To the reader: each result here is what a machine-learned model estimates the named functional would give, not a calculation or measurement. Some random noise has been added.

System: CrB-structured TaB(111) coated with TiAl(101), with hydrogen at an areal density of 12.3 nm^-2 at the boundary (remark: not checked against measurements); functional: ML-r2SCAN; relaxed adhesion energy (work per area to split the interface, minimized over which surface keeps the impurity): 2.16 J/m².
The short answer is that the ML-r2SCAN+rVV10 work of separation (relaxed separated slabs minus the joined interface, per unit area, with the impurity on its preferred side) for an interface holding 7.2e14 atoms/cm² of manganese between Y(0001) and β-YF3-structured YF3(010) (remark: this method failed a lab check: a work of adhesion's change between two substrates) is 0.4 J/m².
For the work of separation after relaxation of Ni(001) bonded to ZrO2(-111) (baddeleyite type) with 9.0e14 atoms/cm² of aluminum in between (remark: this method failed a lab check: a work of adhesion's change between two substrates), ML-r2SCAN+rVV10 yields about 1.8 J/m².
For an interface holding 2.2e14 atoms/cm² of carbon between Ir(111) and wolframite-structured MgWO4(010) (remark: not checked against measurements), the ML-r2SCAN work of separation after relaxation is 0.26 J/m².
If you need the relaxed film-substrate work of separation for AgMg(110) on α-MoB-structured MoB(112) with carbon at 6.5 atoms per nm² between them (remark: this method has passed no lab check, and failed one on pairs that react), ML-r2SCAN+rVV10 gives 1.9 J/m².
According to ML-r2SCAN, the relaxed film-substrate work of separation for Cu(111) bonded to B-terminated CuAl2-structured Mo2B(001) with 1.1e15 atoms/cm² of sulfur in between (remark: not checked against measurements) equals about 0.88 J/m².
Modelling the Cu(111)/Ga2O3(010) (β-gallia type) interface after the addition of carbon at an areal density of 10.9 nm^-2 (remark: this method failed a lab check: a work of adhesion's change between two substrates) with ML-r2SCAN+rVV10, one finds that the work of separation (relaxed separated slabs minus the joined interface, per unit area, with the impurity on its preferred side) is 0.9 J/m².
With ML-r2SCAN+rVV10, the interfacial work of separation (both surfaces relaxed, impurity retained by the one that binds it more strongly) for the Mo(110)-on-N-terminated ε-Fe2N-structured Ta2N(11-21) interface carrying 5.9 atoms of hydrogen per square nanometre (remark: this method has passed no lab check, and failed one on pairs that react) is 2.96 J/m².
Evaluating the work of separation after relaxation for the interface between Ag(001) and delafossite-structured PtCoO2(01-12) containing oxygen impurities at 8.1e14 cm⁻² (remark: this method has passed no lab check, and failed one on pairs that react) with ML-r2SCAN+rVV10 gives 1.9 J/m².
Within the ML-r2SCAN approximation, the separation energy per unit area (after relaxation, impurity kept on the side that minimizes the energy) for Ta(110)/HfO2(001) (tetragonal zirconia type) with a sheet density of 1.0e15 fluorine atoms per cm² between film and substrate (remark: not checked against measurements) takes the value 0.57 J/m².
